Estimated by a model fitted to DFT

InGaZnO4 (P2/m), Si_In-V_Zn pair, an ordered alloy by ML-HSE06 (remark: shallow levels aren't counted) -> +2/-1 charge-state transition energy above the VBM 0.96 eV